Values estimated by a neural network for real and hypothetical materials (not first-principles results)

When Cs2SbH (space group I4mm) is calculated with ML-r²SCAN with spin–orbit coupling, the spin splitting of the valence band is 0.24 meV.